A fitted model's guesses for materials that may not exist (not calculations):

## 1L-SnO in contact with Au (110)
ML-r2SCAN+rVV10 with HSE06 band edges results
remark: this method failed a lab check
n-SBH: 1.60 eV

## 1L-HfSe2 in contact with ZrSiS
ML-r2SCAN+rVV10 with HSE06 band edges results
remark: this method failed a lab check
n-SBH: 0.28 eV

## 1L-SnSe in contact with Mo (111)
ML-r2SCAN+rVV10 with HSE06 band edges results
remark: this method failed a lab check
n-SBH: 0.62 eV

## monolayer MoSSe (Se side down) on TiSe2
ML-r2SCAN+rVV10 with HSE06 band edges results
remark: this method failed a lab check
n-SBH: 1.67 eV